Crystal	Symmetry	System	Theory	Remark	Charge-state transition level (+/0) referenced to the VBM [eV]
tetragonal As4 Be2 Si1 Sn1	I-4	antimony-for-tin substitution	ML-r2SCAN with HSE06 band edges	further charges may be stable	1.10